* CdZr/a-HfSiO4 gate stack, with 7 interfacial O atoms per nm²: ML-DFT-r2SCAN (remark: a learned potential made the glass; this method failed a lab check) effective work function 4.20 eV
* interface between Sb(0001) and HfSiO4(100): ML-r²SCAN+rVV10 with HSE06 band edges n-type barrier height 2.67 eV
* TaRuH3 [Cmcm]: ML-DFT-r2SCAN ΔH_f -0.13 eV atom⁻¹
* P-3m1 Ti2O(01-11) on R32 Ga7Te10(01-12): ML-r²SCAN+rVV10 (remark: this method failed a lab check) work of separation 1.81 J m⁻²
* orthorhombic La2SGe [Amm2]: ML-DFT-r2SCAN plasma frequency 2.55 eV
* Co5IrPt3O16 [P63/m], O migration by the vacancy mechanism, path: the easiest: ML-r²SCAN+U on a learned potential's paths E_m 1.71 eV
* orthorhombic VO(AsO4) [Pna21]: ML-r²SCANh predicted electronic band gap 3.35 eV
* amorphous Lu0.9Ca0.1O1.45 on GaN: ML-r²SCAN with hybrid band edges (remark: a learned potential made the glass; this method failed a lab check) conduction-band offset ΔE_c (Lu0.9Ca0.1O1.45 relative to GaN) 1.33 eV
* monoclinic KTlCoCl4 [P21/m]: ML-DFT-HSE06 predicted electronic band gap 4.40 eV
* Ti(SiN2)2 [Pbcn]: ML-DFT-r2SCAN (remark: without LO-TO splitting) highest-frequency Γ mode without LO–TO splitting 1052 cm⁻¹
* bilayer ReSeS: ML-r²SCAN+rVV10 (remark: this method failed a lab check) work of separation 0.333 J m⁻²
* orthorhombic Sr3MgHfN4(001) surface [Pnna]: ML-DFT-r2SCAN E_vac − E_VBM 2.49 eV
* non-crystalline 38Sc2O3-27.3Y2O3-34.7TiO2 (mol%): ML-DFT-r2SCAN (remark: a learned potential made the glass) E_form -3.39 eV atom⁻¹
* orthorhombic LiAgF2 [Ama2]: ML-DFT-r2SCAN ΔH_f -2.13 eV atom⁻¹
* orthorhombic Ba3Sr4S7 [Immm], V_Sr⁰ defect, Sr-rich conditions: ML-DFT-r2SCAN E_f 7.47 eV
* monoclinic Zn2CoTaO6 [P21/m]: ML-r²SCAN+U and HSE06 ion-clamped dielectric constant 5.26